Estimates, from a fitted model

# ML-estimated Debye temperature Θ_D [K]; ML-estimated enthalpy of formation [eV atom⁻¹]
Mn3Tl 240 0.07
La3Pd3Sb4 240 -1.14
RbBi 110 -0.44
HfPRh (P-62m) 360 -1.29
WO1.2F1.8 290 -2.36
CuFe2Pr 240 -0.04
Zr1.71Sn2.29 300 -0.64
Au4Br7 100 -0.17
Y5Hg2As3Pt3 230 -1.17
CaCu2As2 (I4/mmm) 280 -0.58
LaNi2P0.38Ge1.62 330 -0.76
La3Al13Ni4 450 -0.56
Ta2CrS6 260 -1.09
FeGa2Te4 200 -0.38
Mn3Rh2 370 -0.31
IrSiSe 390 -0.60